Learned estimates of DFT results for possibly hypothetical materials:

| Crystal | Space group | Case | Method | Remark | Result |
|---|---|---|---|---|---|
| Ge(110) contacted by TiGa3 | - | - | ML-r²SCAN | - | interfacial energy 1.0 J m-2 |
| Mg2Ge | P-62m, No. 189 | - | ML-r²SCAN | - | electrical resistivity at 300 K 43 micro-ohm cm |
| Sr3Pb2B3O9Cl | C222_1, No. 20 | - | ML-r²SCAN | - | electronic contribution to the dielectric constant from r2SCAN 3.5 |
| Ti2Ba | I4_1/amd, No. 141 | - | ML-r²SCAN | - | intraband plasma frequency 2.2 eV |
| Sr2Cu6P5 | I4/mmm | (107) surface | ML-PBEsol | - | surface energy 0.7 J m-2 |
| amorphous As35Ga22Se43 | - | - | ML-HSE06 | a learned potential made the glass | predicted bandgap energy with band tails omitted 2.1 eV |
| glassy Ga12Ge16Te72 | - | - | ML-HSE06 | a learned potential made the glass | predicted bandgap energy with band tails omitted 1.3 eV |
| Sn3Zn3Cu6Se4S8 | Cm, No. 8 | fluorine at an interstitial site | an ML model of the study of a defect (r2SCAN, against HSE06's band edges) | further charges may be stable | E_form (mid-gap Fermi level, growth conditions favoring the defect) 1.3 eV |
| CdSc4HfAs6O24 | Cm, No. 8 | - | ML-HSE06 | - | predicted bandgap energy 5.5 eV |
| In0.1875Ga0.8125As/GaAs0.625P0.375 (substrate: InP(001)) | - | - | ML-HSE06 with spin–orbit coupling | this method failed a lab check | E_c(GaAs0.625P0.375) - E_c(In0.1875Ga0.8125As) 0.3 eV |
| K8SiGe3Se4O8 | C2, No. 5 | - | ML-r2SCAN+rVV10 | - | E_form -1.8 eV per atom |
| Sn2RbGe3 | C2/m, No. 12 | - | ML-r²SCAN | - | E_form -0.1 eV per atom |